Nb2Se9 [P-1, triclinic], N at the Se position
functional: ML-DD-RSH-CAM
remark: further charges may be stable
transition level above valence band (0/-1): 1.13 eV

MgReN3 [P21, monoclinic]
functional: ML-r2SCAN
static permittivity: 8.4

Al0.4Si0.39La0.21O1.453N0.161 glass
functional: an ML model of a learned potential
density: 3.59 g/cm³

CdS(000-1) covered by Pd5B2
functional: ML-r²SCAN with HSE06 band edges
remark: this method failed a lab check
electron barrier: 0.44 eV